Properties predicted by machine learning for real and hypothetical materials (not calculations)

crystal	symmetry	case	theory	remark	result
amorphous Si-B-Ge-O-N (cation ratio Si:B:Ge = 50:30:20, N/(N+O) = 0.47)	-	-	ML-r2SCAN+rVV10	a learned potential made the glass	elastic modulus 112 GPa
Hf3ZrSi4Sn4O24	P31m	-	ML-r2SCAN	-	predicted Eg 3.83 eV
Pt2Ga3 in contact with β-Ga2O3 (100)	-	-	ML-r2SCAN	-	specific interface energy γi 1.27 J/m^2
BeAlBON2	R3m	at 300 K	ML-r2SCAN	-	phonon thermal conductivity of the isotopically pure crystal 104 W/(m·K)